Properties predicted by machine learning.

interface of bismuth scandate with YSc0.75In0.25O3, (001) orientation, at the in-plane lattice constant of SrTiO3 | an ML model of a dielectric-dependent hybrid with spin–orbit coupling (remark: this method failed a lab check) | CBO (YSc0.75In0.25O3 relative to BiScO3) 2.25 eV